trigonal Al3 Cu6 Ga4 Pd2 Zr1 (space group P3) by ML-DFT (r2SCAN) => formation energy -0.37 eV per atom
orthorhombic As4 Fe1 (space group C222_1), Ge_As by ML-hybrid DFT (HSE06) (remark: further charges may be stable) => transition level above valence band (0/-1) 0.36 eV